H1 Ho1 O12 P4 (010) in P2₁/c, from the bulk band edges | ML-HSE (remark: 4f levels left out) | ionisation energy: 10.23 eV
LaCuTeS in P21/c, (001) surface, from the bulk band edges | ML-HSE | ionisation energy: 4.89 eV
O9 Pb2 Sr1 Ti2 (111) in Pbam, from the bulk band edges | ML-r²SCAN | ionisation energy: 6.67 eV
O3 Rb1 V1 (120) in Pbcm, from the bulk band edges | ML-r²SCAN | ionisation energy: 7.56 eV